Values estimated by a neural network for real and hypothetical materials (not calculations)

ML-HSE06 gives the (010) VAsO4 surface [P-1, triclinic] (from the bulk band edges) an ionization potential of 7.65 eV.
ML-HSE06 gives Li4Cu2TaVS8 [P-4m2] an estimated energy gap of 2.58 eV.
ML-r²SCAN predicts that Ra2Sc4O7 [I4/mmm] has a ΔEf of -3.31 eV per atom.
ML-r2SCAN+rVV10 predicts that amorphous Hf50Co50 oxide (remark: a learned potential made the glass) has a per-atom formation energy of -2.88 eV per atom.
ML-r2SCAN+rVV10 with HSE06 band edges gives the 1L-SnSe2/ZrN (100) interface (remark: this method failed a lab check) a Schottky barrier to the conduction band of 0.00 eV.
ML-r2SCAN+U+rVV10 predicts that Bi2CuCoO6 [C2/c, monoclinic] has a shear modulus of 56 GPa.
ML-r2SCAN+rVV10 predicts that amorphous Fe46Zr29Al14Ti11 oxide (remark: a learned potential made the glass) has a density of 4.90 g/cc.
ML-r2SCAN with HSE06's shift predicts that non-crystalline Hf26.9Nb5.5O67.6 (remark: a learned potential made the glass; this method failed a lab check) has an estimated Tauc-plot optical bandgap of 4.41 eV.
ML-r²SCAN predicts that the (20-1) Y2(CO2)3 surface [C2/m, monoclinic] has a surface formation energy of 0.56 J/m2.
ML-r²SCAN predicts that K3Li3Ag2Sn9Au2 [R3, rhombohedral] has an estimated energy gap of 0.21 eV.
ML-r2SCAN+rVV10 gives an AgMg (110)/NaTaO3 (120) stack (remark: this method failed a lab check) an ideal work of separation of 0.82 J/m2.
ML-r2SCAN+rVV10 predicts that a La (111)/GaN (11−20) stack (remark: this method failed a lab check) has an ideal work of separation of 2.53 J/m2.